{"formula": "Cu3AsS4", "sg": "I-42m", "case": "(102) surface", "xc": "ML-RPBE", "RPBE adsorption energy of H [eV]": -0.44}
{"formula": "Hf₉N₁₀", "sg": "P2/m", "xc": "ML-DFT-PBEsol", "predicted energy gap [eV]": 0.00}
{"formula": "SiGe–a-Hf₀.₉Sc₀.₁O₁.₉₅ interface", "xc": "ML-r2SCAN with hybrid band edges", "remark": "a learned potential made the glass; this method failed a lab check", "CBO (Hf₀.₉Sc₀.₁O₁.₉₅ relative to SiGe) [eV]": 2.05}
{"formula": "CaMnVBO₆", "sg": "C2/m", "xc": "ML-r2SCAN+U+rVV10", "elastic shear modulus [GPa]": 48.0}
{"formula": "RbGaCr₂O₈", "sg": "C2/m", "case": "phosphorus incorporated on the chromium sublattice", "xc": "ML-r2SCAN with HSE06 band edges", "remark": "further charges may be stable", "acceptor ionization energy (0/-) [eV]": 1.64}
{"formula": "Mo₈Si₁₅As(102) slab", "sg": "P4mm", "xc": "ML-RPBE", "RPBE adsorption energy of N [eV]": -0.60}
{"formula": "ordered Mg₀.₅Cd₀.₅Te", "sg": "Pmc2₁", "case": "magnesium antisite on the cadmium site", "xc": "ML-hybrid DFT (HSE06)", "remark": "further charges may be stable", "acceptor ionization energy (0/-) [eV]": 2.64}
{"formula": "Ni(001) bonded to PdCoO₂(01−12)", "xc": "ML-r2SCAN+rVV10", "remark": "this method failed a lab check", "W_sep [J/m²]": 2.87}
{"formula": "SnF₄(001)/Cu₂CdSiS₄(010)", "xc": "ML-r2SCAN+rVV10 with HSE06 band edges", "VBO (SnF₄ relative to Cu₂CdSiS₄) [eV]": -4.98}
{"formula": "IrIn₅", "sg": "C2/m", "xc": "ML-DFT (r2SCAN)", "bulk modulus B [GPa]": 68}
{"formula": "Na₄HgP₂(0001) slab", "sg": "R-3m", "xc": "ML-r2SCAN+rVV10", "IP [eV]": 3.30}
{"formula": "Y₄Zn₆Cu₁₃", "sg": "I4mm", "xc": "ML-DFT (r2SCAN)", "formation enthalpy [eV atom⁻¹]": -0.21}
{"formula": "SiSe₃", "sg": "P2₁", "xc": "ML-DFT (r2SCAN)", "hole effective mass mp* [m_0]": 1.69}
{"formula": "MnFe₆(PO₄)₈", "sg": "C2/c", "case": "neutral oxygen-site vacancy, O-rich regime", "xc": "ML-r2SCAN+U", "formation enthalpy [eV]": 1.82}
{"formula": "glassy BeSiTeSe (atomic ratio Be:Si:Te:Se = 9:12:68:11)", "xc": "ML-hybrid DFT (HSE06)", "remark": "a learned potential made the glass", "predicted energy gap excluding band tails [eV]": 1.52}
{"formula": "VNi₂Ga/Si(001) Schottky contact", "xc": "ML-r2SCAN with HSE06 band edges", "remark": "this method failed a lab check", "n-type Schottky barrier height [eV]": 0.45}